Rough figures, taken from calculations and perturbed at random

| Compound | Symmetry | Case | Method | Remark | Result |
|---|---|---|---|---|---|
| 4H-SiC | - | Mg substituting for Si | approximate HSE06 | - | 0/-1 charge-state transition energy above the VBM 0.85 eV |
| Si-I | - | first-neighbour pair formed by one N atom in an interstitial position and the Se_Si substitutional defect | approximate HSE06 | - | equilibrium binding energy at mid-gap 1.69 eV |
| α-Al2O3 | R-3c | F on O's site next to interstitial H | approximate HSE06 | - | binding energy of the pair in charge state +2 -0.19 eV |
| wurtzite AlN | P63mc | first-neighbour pair formed by the Ca_Al substitutional defect and substitutional S on the N site | approximate HSE06 | at or just beyond a band edge in HSE06 | 0/-1 level relative to the VBM 5.4 eV |
| ferroelectric orthorhombic HfO2 | - | Al_Hf-V_O pair | approximate HSE06 | - | position of the +2/+1 level above the VBM 0.72 eV |
| wurtzite GaN | - | complex of a Cd atom occupying a Ga site and Ge on the Ga site | approximate HSE06 | - | energy gain upon Cd_Ga(-1) + Ge_Ga(+1) → Cd_Ga–Ge_Ga(0) 0.69 eV |
| germanium | - | As on Ge's site next to P on Ge's site | approximate HSE06 | - | binding energy associated with As_Ge(+1) + P_Ge(+1) → As_Ge–P_Ge(+2) -1.34 eV |
| β-Ga2O3 | - | complex of carbon on the oxygen site and magnesium replacing a gallium atom | approximate HSE06 | the host may rearrange around C_O–Mg_Ga(+1); the host may rearrange around C_O(+2) | defect-pair binding energy for C_O(+2) + Mg_Ga(-1) → C_O–Mg_Ga(+1) 0.74 eV |